Estimates for ideal, clean interfaces

Calculations on Pm-3m LaPd3(110) on P63/mmc Hf(10-11) with estimated r²SCAN+rVV10 yield a work of separation per unit area of 3.89 J/m².

With estimated r²SCAN+rVV10, we obtain for Ag<sub>2</sub>ZnSiO<sub>4</sub>(010) grown on InGa<sub>3</sub>N<sub>4</sub>(010) [wurtzite (11-20)] a work of separation per unit area of 1.33 J/m².

Calculations on a ruthenium aluminide (110) coating on hafnium carbide (110) with estimated r²SCAN+rVV10 (remark: this method has passed no lab check, and failed one on pairs that react) yield an interface separation energy of 4.37 J/m².

Calculations on sodium(100) grown on scandium digermanide (001) with estimated r²SCAN+rVV10 yield a work of separation per unit area of 1.02 J/m².

Calculations on Cmcm ZrGe2(010) on Pm-3m VRh3(110) with estimated r²SCAN+rVV10 yield a work of separation per unit area of 4.59 J/m².

Calculations on pentamolybdenum trisilicide (101) grown on monoclinic molybdenum dioxide (010) with estimated r²SCAN+rVV10 yield a work of separation per unit area of 2.37 J/m².

Calculations on hexagonal molybdenum disulfide (0001) grown on vanadium tetrasulfide (11-1) with estimated r²SCAN+rVV10 yield a work of separation per unit area of 0.3 J/m².

With estimated r²SCAN+rVV10, we obtain for P63/mmc TiSe(10-10) on P-4m2 CdZnTe2(100) [zincblende (110)] (remark: this method failed a lab check: work of separation) a work of separation per unit area of 0.36 J/m².